Estimates, from a fitted model

For each compound: ML-estimated enthalpy of formation from the elements [eV/atom]; ML-estimated volume per atom [Å³]; ML-estimated Young's modulus [GPa]
SeH6CuO7 -0.96 9.4 45
dysprosium titanium iron antimonide (Dy2TiFeSb5) -0.72 23 110
terbium selenide (TbSe3) -1.33 24 66
PdMg2 (P63/mmc) -0.51 18.3 74
CaCl1.6Br0.4 -2.68 29 30
Ca3As2O8 -2.61 12.6 110
Eu-Sn compound Eu3Sn2 -0.82 34 53
V2N -0.95 10.6 360
Sb1.2As0.8O3 -1.43 16.4 41
manganese magnesium oxide (MnMg2O) -1.37 13.5 130
InClO -1.70 19.0 56
SiHg 0.10 21 51
cadmium tin oxide (Cd1.26Sn1.74O4) -1.64 13.4 110
Ce-Mn-Sn compound CeMn6Sn6 -0.22 19.0 110
AsHoS4 -1.00 23 50
LiIO2F2 -1.52 13.7 39
Ba-Al compound Ba5Al3 -0.19 41 26
Sr2TiFe4O9 -2.38 12.3 150
Tl0.973Te0.2S0.8 -0.27 27 27
barium lanthanum nitride (Ba3LaN3) -0.95 25 52
Nb-Ni compound Nb7.73Ni5.27 -0.19 15.0 220
silver carbide (Ag3C2) 0.71 15.8 80
SiAu (Pnma) -0.06 17.7 110
plumbic bromide (PbBr4) (P2_1/c) -0.57 36 13
cobalt carbide (Co4C3) (R-3m) 0.12 8.8 260
Ag-Fe compound AgFe3 0.19 13.6 120
chromium palladium bromide (Cr0.96Pd0.04Br3) -1.00 26 29
Na3RhF6 (C2/m) -2.55 12.8 56
BaLi2 -0.05 35 11
tin hydride (Sn3H4) 0.14 17.7 29
La-Pd compound LaPd13 -0.21 16.0 130
indium bismuth selenide (In2Bi4Se9) -0.41 28 42